Estimates for ideal, clean interfaces

## K2O(111) (Fm-3m) covered by NiB(010) (Cmcm)
ML-predicted r2SCAN+rVV10 results
remark: this method failed a lab check: work of separation
W_sep: 0.6 J/m^2

## Mn2Au(001) (I4/mmm) covered by LaCd(110) (Pm-3m)
ML-predicted r2SCAN+rVV10 results
W_sep: 2.4 J/m^2

## Ni2Si(001) (Pnma) covered by PdCu3(100) (Pm-3m)
ML-predicted r2SCAN+rVV10 results
W_sep: 3.6 J/m^2

## GaF3(01-12) (R-3c) covered by Pt2Si(101) (I4/mmm)
ML-predicted r2SCAN+rVV10 results
remark: this method failed a lab check: work of separation
W_sep: 0.5 J/m^2